Formula  Space group  Method  Largest site-resolved magnetic moment [μ_B]
Nb₂V₁₂SiRu₃W₆  R3c  ML-DFT-r2SCAN  0.36
Co₅Ge₂  P4/mmm  ML-r2SCAN+rVV10  2.0
Sr₃RuNb₄O₁₅  P-43n  ML-DFT-r2SCAN  1.2
Sn₂Pd₅Cu  I4/mmm  ML-DFT-r2SCAN  0.18